Machine-learning estimates for real and hypothetical materials:

| formula | symmetry | method | avg. Im ε$_{inter}$ for λ from 800 to 2500 nm |
|---|---|---|---|
| Y3MgAu4 | R-3m | ML-r2SCAN | 38.9 |
| As$_{4}$Ce$_{3}$Sc$_{4}$Te$_{6}$ | P1 | ML-r²SCAN+rVV10 | 8.3 |
| YSc2Mg4 | Immm | ML-r2SCAN | 34.0 |
| Ga$_{4}$Mg$_{5}$Pd | P4/mmm | ML-r2SCAN | 48.8 |
| Ni$_{5}$Rh$_{3}$ | P4/mmm | ML-r2SCAN | 56.4 |
| Ba$_{2}$Pd$_{6}$Zn$_{3}$ | P$\bar{6}$2m | ML-r2SCAN | 26.6 |
| Au$_{2}$CaSn$_{2}$ | C2/m | ML-r2SCAN | 20.4 |
| Al$_{2}$Cu$_{6}$Pd | P$\bar{6}$2m | ML-r2SCAN | 37.4 |
| AlFeIrPd | P$\bar{6}$2m | ML-r2SCAN | 30.2 |
| FeCuSn | F-43m | ML-r2SCAN | 34.9 |
| Ge$_{4}$La$_{10}$N$_{3}$ | I4/mmm | ML-r2SCAN | 18.6 |
| Al$_{2}$Ba$_{2}$CuTa$_{4}$ | P1 | ML-r2SCAN | 31.3 |
| Ca$_{16}$La$_{2}$Pd$_{3}$Pt$_{9}$ | Immm | ML-r2SCAN | 36.3 |
| Cu$_{3}$Ga$_{3}$ZnZr$_{6}$ | I4/mmm | ML-r2SCAN | 36.7 |
| AlNa$_{4}$Sr$_{4}$ | P4$_{2}$/nmc | ML-r²SCAN+rVV10 | 28.2 |
| Ba$_{12}$In$_{3}$O$_{4}$ | Im$\bar{3}$ | ML-r²SCAN+rVV10 | 16.2 |
| Ag2PdO3 | Cm | ML-r2SCAN | 10.0 |
| AuMg$_{3}$Pd$_{2}$ | P4/mmm | ML-r2SCAN | 24.0 |
| TiTa3Ni2 | C2 | ML-r2SCAN | 59.9 |
| B$_{3}$CoY | P4/mmm | ML-r2SCAN | 27.7 |
| Al$_{4}$La$_{2}$MgPt$_{3}$ | P$\bar{4}$m2 | ML-r2SCAN | 36.7 |
| Ba2Sr4La2Hf3Zr3 | P21/m | ML-r2SCAN | 36.2 |
| Cu$_{2}$RuSc$_{2}$ | P4/mbm | ML-r2SCAN | 39.5 |
| AlHfLaMg | Pm | ML-r2SCAN | 42.1 |
| MgHf4Ir5 | P4/mmm | ML-r2SCAN | 29.4 |
| Ac$_{2}$AlBaSi$_{2}$ | Pmma | ML-r2SCAN | 16.8 |
| S$_{4}$Zr$_{3}$ | Cmmm | ML-r2SCAN | 19.2 |
| Ba2Sr3Ho4 | C2/m | ML-r2SCAN | 30.0 |
| As$_{2}$In$_{4}$Zn | Cmmm | ML-r²SCAN+rVV10 | 38.5 |
| Al$_{12}$Ba$_{2}$Pt$_{7}$ | P$\bar{6}$ | ML-r2SCAN | 38.9 |
| As$_{5}$S$_{2}$Sb$_{5}$ | C2/m | ML-r²SCAN+rVV10 | 25.2 |
| GeScZn | Pnma | ML-r2SCAN | 27.6 |